These calculated values have been blurred a little, so none is exact

{"compound": "polar orthorhombic hafnium oxide", "space_group": "Pca21, No. 29", "system": "Si-F pair (Si_Hf–F_O)", "method": "approximate HSE06", "remark": "some electrons of F_O–Si_Hf(-5) may be the host's own; F_O–Si_Hf(-5) may not be converged; the host may rearrange around F_O–Si_Hf(-5)", "Eb ((F_O–Si_Hf) (q = -5) formed from F_O (q = -1) + Si_Hf (q = -2) + 2 e⁻, energy released on pairing) [eV]": 1.63}